Surrogate-model predictions

Within ML-predicted HSE06, C migration by the interstitial mechanism in ZnTe (F-43m) (zinc-blende, charge 0) is found to have a migration barrier of 0.79 eV.
Within ML-predicted r²SCAN, Ta migration by the interstitial mechanism in ZnSe (F-43m) (zinc-blende, charge +1) is found to have a migration barrier of 1.18 eV.
Within ML-predicted r²SCAN, N migration by the interstitial mechanism in SrTiO3 (I4/mcm) (tetragonal, charge +1) is found to have a migration barrier of 1.11 eV.
Within estimated HSE06, migration of the Co interstitial in Cu2O (Pn-3m) (cuprite, charge state +1) is found to have a migration barrier of 0.68 eV.
Migration of the Te interstitial in Sc2O3 (Ia-3) (bixbyite, charge state +2) was studied in ML-predicted r²SCAN, where its migration barrier equals 1.68 eV.
Hf migration by the interstitial mechanism in ZrO2 (P21/c) (monoclinic, charge 0) was studied in ML-estimated r²SCAN, where its migration barrier equals 2.45 eV.
Migration of the As interstitial in LaAlO3 (R-3c) (rhombohedral, charge state +5) was studied in ML-r²SCAN, where its migration barrier equals 2.92 eV.
Within ML-predicted HSE06, Hf migration by the interstitial mechanism in GaP (F-43m) (zinc-blende, charge +4) is found to have a migration barrier of 2.44 eV.
V_Ge-mediated Ba_Ge diffusion in Ge (Fd-3m) (diamond-cubic, charge state -2) was studied in ML-estimated r²SCAN, where its migration barrier equals 2.15 eV.
V_Si-mediated Bi_Si diffusion in SiC (P63mc) (4H, charge state +2) was studied in estimated r²SCAN, where its migration barrier equals 5.92 eV.
Migration of the Bi interstitial in HfO2 (P21/c) (monoclinic, charge state -1) was studied in estimated r²SCAN, where its migration barrier equals 1.8 eV.
Migration of the As interstitial in WS2 (P63/mmc) (bulk 2H, charge state +3) was studied in ML-predicted HSE06, where its migration barrier equals 1.36 eV.